Predictions of a model fitted to DFT.

Crystal, Space group, System, Functional, Result
LiAcSe2, R-3m, -, ML-DD-r²SCANH, DD-r2SCANH minimum direct gap minus fundamental gap 0.681 eV
Rb2PbCeSe4, P2/m, -, ML-r²SCAN+rVV10 shifted to the HSE06 gap, birefringence at a wavelength of 589 nm 0.57
SrAs2O6, P-31m, "neutral vacant As site, As-rich", ML-r2SCAN meta-GGA, total magnetic moment change ΔM 1.02 Bohr magnetons
Zr8In2C3N3, P-3m1, -, ML-r2SCAN meta-GGA, reflectivity for light of wavelength 650 nm 56.1 %
BaNi3, Pmmn, -, ML-r2SCAN meta-GGA, Fermi-level density of states 0.73 per eV per atom
Sn2GeS4, P21, -, ML-r²SCAN and HSE06, energy harvesting figure of merit in the optimum orientation 0.66 GPa
HfScCd2In3F14, P2/c, at 300 K, ML-r2SCAN meta-GGA, phonon thermal conductivity parallel to c 0.74 W/m·K
Ba2Sr3ZnAg3Sn8, Imm2, -, ML-r2SCAN meta-GGA, ε_2^inter(1.25 eV) 19.5